formula, space group, theory, remark, result
Bi2CuAl (103), I4/mmm, ML-PBEsol, -, workfunction 4.19 eV
ErSi/β-Ga2O3 (001) interface, -, ML-r2SCAN, -, interface energy E_int -3.49 J/m2
Pb2Mg3S9, R-3m, ML-HSE06, -, ε_inf 6.64
GaSb/In0.25Ga0.75As0.75Sb0.25 heterojunction on In0.375Ga0.625As(001), -, ML-HSE06 with spin–orbit coupling, this method failed a lab check, Ec(In0.25Ga0.75As0.75Sb0.25) - Ec(GaSb) -0.62 eV